These calculated values have been blurred a little, so none is exact

When a nitrogen-for-oxygen substitution in B4 zinc monoxide is calculated with approximate HSE06 (remark: the host may rearrange around N_O(+3)), the (3+/0) level relative to the valence band maximum is -0.14 eV.
When N on Si's site next to interstitial N in diamond cubic Si in Fd-3m is calculated with approximate HSE06, the E_bind (N_{Si}^× + N_{i}^× → (N_{Si}-N_{i})^×, energy cost of separating the pair) is 1.76 eV.
We ran approximate HSE06 on a magnesium–silicon defect pair (Mg_{Sc}–Si_{Sc}) in bixbyite scandium sesquioxide and found that its E_bind (neutral pair from neutral constituents, energy cost of separating the pair) is 5.42 eV.
We ran approximate HSE06 on a beryllium–titanium defect pair (Be_{Si}–Ti_{Si}) in 4H-carborundum in P63mc, no. 186 and found that its (-/2-) level relative to the valence band maximum is 0.61 eV.
We ran approximate HSE06 on a silicon–vacancy defect pair (Si_{Ga}–V_{Ga}) in hexagonal gallium mononitride and found that its E_bind (Si_{Ga}^• + V_{Ga}′′′ → (Si_{Ga}-V_{Ga})′′, energy cost of separating the pair) is 2.09 eV.
When Zn migration by the interstitial mechanism in HfZrO4 in Pc (ordered ferroelectric, charge 0) is calculated with approximate r2SCAN, the ΔEm ([1 0 0] direction) is 1.96 eV.
When a calcium–nitrogen defect pair (Ca_{Y}–N_{O}) in cubic yttrium sesquioxide in Ia-3, no. 206 is calculated with approximate HSE06, the (3+/2+) level relative to the valence band maximum is 1.2 eV.
We ran approximate HSE06 on a magnesium–zirconium defect pair (Mg_{Hf}–Zr_{Hf}) in ferroelectric orthorhombic hafnium(IV) oxide (remark: the host may rearrange around Mg_Hf–Zr_Hf(+1); the host may rearrange around Mg_Hf(+1)) and found that its E_bind (Mg_{Hf}^• + Zr_{Hf}^× → (Mg_{Hf}-Zr_{Hf})^•, energy cost of separating the pair) is 0.68 eV.